Rough figures, taken from calculations and perturbed at random.

According to approximate r2SCAN meta-GGA, the Gibbs energy of GB segregation for Nb in Ta at 900 K equals -0.19 eV.
The Gibbs energy of GB segregation that approximate r2SCAN meta-GGA assigns to carbon in iridium at 900 K is -1.30 eV.
For a system consisting of F in an hcp Co matrix (T = 550 K), the approximate r2SCAN meta-GGA Gibbs energy of GB segregation is -0.67 eV.
Entry for Rh in Cu at 750 K: approximate r2SCAN meta-GGA Gibbs energy of GB segregation = about 0.1 eV.
In this work, the Gibbs energy of GB segregation for boron in gold at 500 K at the approximate r2SCAN meta-GGA level is -0.46 eV.
The table lists the approximate r2SCAN meta-GGA Gibbs energy of GB segregation for boron in titanium at 800 K as -0.24 eV.
For tellurium in silver at 800 K, we find the approximate r2SCAN meta-GGA Gibbs energy of GB segregation to be about -0.38 eV.
The value we adopt for the approximate r2SCAN meta-GGA Gibbs energy of GB segregation of bismuth in rhodium at 450 K is about -0.9 eV.
System: As in Ag at 400 K; functional: approximate r2SCAN meta-GGA; Gibbs energy of GB segregation: -0.13 eV.
For reference, the approximate r2SCAN meta-GGA Gibbs energy of GB segregation for phosphorus in tungsten at 900 K is -2.5 eV.
We report the approximate r2SCAN meta-GGA Gibbs energy of GB segregation for molybdenum in cobalt at 400 K as -0.64 eV.
The table lists the approximate r2SCAN meta-GGA Gibbs energy of GB segregation for sulfur in silver at 500 K as about -0.47 eV.
If you need the Gibbs energy of GB segregation for Tl in Ta at 750 K, approximate r2SCAN meta-GGA gives -0.44 eV.
